ML estimates for possibly hypothetical materials (not calculations).

a bilayer of NiTiS3 was studied in ML-r2SCAN+rVV10 (remark: this method failed a lab check), where its work of adhesion (Wad) equals 0.361 J m⁻².
Within ML-r2SCAN+rVV10, a bilayer of Ti2AsS2 (remark: this method failed a lab check) is found to have a work of adhesion (Wad) of 0.370 J m⁻².
Within ML-r2SCAN+rVV10, a bilayer of NbOsS4 (remark: this method failed a lab check) is found to have a work of adhesion (Wad) of 0.370 J m⁻².
bilayer FeCl2 was studied in ML-r2SCAN+rVV10 (remark: this method failed a lab check), where its work of adhesion (Wad) equals 0.207 J m⁻².
Within ML-r2SCAN+rVV10, a bilayer of CuC6F6H4O2 (remark: this method failed a lab check) is found to have a work of adhesion (Wad) of 0.218 J m⁻².
a bilayer of Cr2Te5 was studied in ML-r2SCAN+rVV10 (remark: this method failed a lab check), where its work of adhesion (Wad) equals 0.463 J m⁻².
Within ML-r2SCAN+rVV10, a bilayer of NiI2 (remark: this method failed a lab check) is found to have a work of adhesion (Wad) of 0.228 J m⁻².
Within ML-r2SCAN+rVV10, a bilayer of AlSiTe3 (remark: this method failed a lab check) is found to have a work of adhesion (Wad) of 0.246 J m⁻².
Within ML-r2SCAN+rVV10, bilayer HfS2 (remark: this method failed a lab check) is found to have a work of adhesion (Wad) of 0.273 J m⁻².
a bilayer of Sb3Te4 was studied in ML-r2SCAN+rVV10 (remark: this method failed a lab check), where its work of adhesion (Wad) equals 0.353 J m⁻².
a bilayer of GeTe2 was studied in ML-r2SCAN+rVV10 (remark: this method failed a lab check), where its work of adhesion (Wad) equals 0.334 J m⁻².
Within ML-r2SCAN+rVV10, a bilayer of YGaI (remark: this method failed a lab check) is found to have a work of adhesion (Wad) of 0.236 J m⁻².
a bilayer of Bi2TeSe2 was studied in ML-r2SCAN+rVV10 (remark: this method failed a lab check), where its work of adhesion (Wad) equals 0.291 J m⁻².
bilayer RhTeI was studied in ML-r2SCAN+rVV10 (remark: this method failed a lab check), where its work of adhesion (Wad) equals 0.300 J m⁻².
Within ML-r2SCAN+rVV10, a bilayer of TaO3 (remark: this method failed a lab check) is found to have a work of adhesion (Wad) of 0.426 J m⁻².
Within ML-r2SCAN+rVV10, a bilayer of YS3 (remark: this method failed a lab check) is found to have a work of adhesion (Wad) of 0.328 J m⁻².